Neural-network predictions for materials that may not exist

[ML-r2SCAN+rVV10] (10-12) LaNi2Ge2 surface (P-6, #174): surface energy per unit area = 1.4 J/m^2
[ML-r²SCAN] RaAs2O6 (P63/mcm, #193): electron effective mass m* = 0.4 m0
[ML-r2SCAN+rVV10 with HSE06 band edges] I-42d AgInTe2(110) on P-3m1 HfS2(0001): valence band step from HfS2 to AgInTe2 = 1.4 eV
[ML-r²SCAN] Zr4PtGa5 (P4/mmm): unscreened plasma frequency = 4.3 eV
[ML-HSE] Cs7MgSn7Bi7As (Cmm2), interstitial Bi (remark: further charges may be stable): (+1/0) CTL above the VBM = 0.6 eV
[ML-RPBE] Pt4CuSb3 (Pbam), (001) surface: OH adsorption energy (RPBE) = 0.6 eV
[ML-r2SCAN+U and HSE06] BiGaTiO6 (Pc, #7): static dielectric constant = 25
[ML-r2SCAN+rVV10] interface between Pt (001) and Al-terminated Ti2AlN (0001) (remark: this method failed a lab check): interfacial work of separation = 5.4 J/m^2
[ML-r²SCAN] BaYKTe3 (P21/m, #11): electron effective mass m* = 0.5 m0
[ML-r2SCAN+rVV10] trigonal La2O3 (0001) on an AlTaO4 (001) substrate, fit 3 (remark: this method failed a lab check): interfacial work of separation = 1.8 J/m^2
[an ML model of a dielectric-dependent hybrid with spin–orbit coupling] interface of Ba0.5Sr0.5TiO3 with NaSbO3, coherently strained to (001)-oriented YInO3 (remark: this method failed a lab check): valence band step from NaSbO3 to Ba0.5Sr0.5TiO3 = 0.9 eV
[ML-r²SCAN] (104) Cr7Mn2Si3 surface (P42/mmc, #131): surface energy per unit area = 2.0 J/m^2
[ML-r²SCAN] HfPtGa (P-62c), (10-10) surface: surface energy per unit area = 2.1 J/m^2
[ML-r2SCAN+rVV10] Ag3As8P3S9O6 (Fdd2): electron effective mass m* = 2.6 m0
[ML-r²SCAN] B20 PdGa: room-temperature resistivity = 15 μΩ-cm
[ML-r2SCAN+U] monoclinic Ba2CoSi2O7: electron effective mass m* = 15 m0
[ML-r2SCAN+rVV10] GaYSe4 (P4/nbm), (111) surface: surface energy per unit area = 0.6 J/m^2
[ML-r2SCAN+rVV10] Pnnm In4Se3(010) on Cmcm Sr2Ta2O7(010) (remark: this method failed a lab check): interfacial work of separation = 0.4 J/m^2
[an ML model of a dielectric-dependent hybrid with spin–orbit coupling] β-Al2O3/β-Al1.25Ga0.75O3 on β-Ga2O3(−201) (remark: this method failed a lab check): conduction band step from β-Al2O3 to β-Al1.25Ga0.75O3 = -0.7 eV
[ML-r²SCAN] Mg2ZrSi4 (P312, #149): orientation-averaged linear expansion coefficient α(300 K) = 12 10⁻⁶/K
[ML-r2SCAN+rVV10] Be (0001) on a Ba3As2O8 (01-12) substrate (remark: this method failed a lab check): interfacial work of separation = 0.8 J/m^2
[ML-HSE] La3CuGeS7 (P63, #173), point defect N_S (remark: further charges may be stable): (0/−1) CTL above the VBM = 0.7 eV
[ML-r2SCAN+rVV10] (010) Sb2S3 surface (P21/c, #14): ionization energy = 5.9 eV
[ML-r2SCAN+rVV10 with HSE06 band edges] hexagonal CdS (10-10)/hexagonal ZnS (10-10) [4H polytype] heterostructure: valence band step from ZnS to CdS = 0.0 eV
[ML-r²SCAN] VZn9Cu12Pd2 (Cmmm, #65), point defect Vac_Zn^0, Zn-rich conditions: formation energy = 1.1 eV
[ML-r²SCAN] Ga2AsP (001) covered by Ni3Sb: areal energy density of the interface = 0.7 J/m^2
[ML-HSE] Zn3SnO5 (Pmn21, #31): estimated energy band gap = 2.4 eV
[ML-r2SCAN with HSE06 band edges] Hf2Ga3 on GaN(0001) (remark: this method failed a lab check): electron Schottky barrier = 0.3 eV
[ML-r2SCAN+rVV10 with HSE06 band edges] interface between Fe (110) and YOF (0001): electron Schottky barrier = 2.7 eV
[ML-r2SCAN with hybrid band edges] amorphous Si0.8In0.2O1.63N0.18–4H-SiC interface (remark: a learned potential made the glass; this method failed a lab check): conduction band offset (Si0.8In0.2O1.63N0.18 relative to 4H-SiC) = 0.8 eV
[ML-r²SCAN] Pb-doped Au at 700 K: free energy change per solute atom on segregation from the bulk to grain boundaries = -0.5 eV
[ML-r2SCAN+rVV10 with HSE06 band edges] monolayer SnS on TaC(100) (remark: this method failed a lab check): electron Schottky barrier = 0.5 eV